Estimated by a model fitted to DFT

## Fm-3m Li2Se(111) on Fm-3m MnS(100)
estimated r2SCAN+rVV10 results
work of separation: 0.6 J/m²

## Fm-3m PbS(110) on P63/mmc MoSe2(0001)
estimated r2SCAN+rVV10 results
work of separation: 0.4 J/m²

## cubic CaTe (100)/cubic RbBr (100) stack
estimated r2SCAN+rVV10 results
work of separation: 0.2 J/m²

## hexagonal NdGa2 (10-11)/orthorhombic BaCu2Se2 (100) stack
estimated r2SCAN+rVV10 results
remark: this method failed a lab check: work of separation
work of separation: 2.1 J/m²